Estimates, from a fitted model

For each compound: ML-estimated band gap [eV]; ML-estimated atomic volume [Å³ per atom]; ML-estimated bulk modulus [GPa]
P0.4Sb1.6Se3: 1.28 26.9 29.2
CsInTe0.5O1.5: 2.25 26.6 35.8
HoP5: 0.68 19.92 66
Yb0.2Ho0.8VO4: 3.67 13.28 140
CaCu3Ti4O11.95B0.05: 1.63 10.04 213
FeTeBr: 1.22 25.9 22.7
Cd3In5Ga3S15: 2.86 23.6 44.7
AgIn0.2Ga0.8OSe: 1.71 18.38 61
In4Te3Au4S6: 1.50 25.6 32.5
Cu0.3Ca0.7Ta2O6 (P42/mnm, tetragonal): 2.92 12.12 183
Ga1.92Al0.08O3: 5.04 10.43 186
Ge0.3Sn0.7Bi2Te4: 0.19 32.2 34.8
Li4Pb0.08Zn0.92Te4HO0.5 (P21/c): 1.13 23.3 20.0
SrSi1.8Ge0.2 (Pnma): 0.60 24.2 51
In0.6La0.4CuSe2: 1.34 23.6 54
Rb2Zn5P4: 1.49 21.7 44.3
Cs2SnTe3: 1.44 46.4 10.8
KGa0.92In0.08N2 (I-42d, tetragonal): 2.44 15.68 71
ErV4AgGeSe10: 0.50 21.3 65
Mg0.9Zn0.1GeN2: 3.93 11.79 161
VBrN: 1.17 17.75 36.0
Tl2Ge(AsSe3)2: 1.32 27.4 22.9
CsGdZn0.95Ba0.05Te3: 2.09 36.3 20.3
K2HgSe2(H2O)2: 2.41 18.08 18.9
Ca3H4Ge2N6: 3.73 12.34 63
LiIn2CuSe3.4S0.6: 1.48 24.4 44.2
BaHoScCuO5: 2.21 13.10 133
Ca2TmRuO6 (P21/c, monoclinic): 1.38 12.49 149
BaAl2Se4: 4.19 28.5 31.9
As2F3Hg3Tl: 1.56 20.8 37.9
Ta2Pr2B2O11: 4.29 12.08 142
La2EuTeMo2O11: 2.24 14.85 95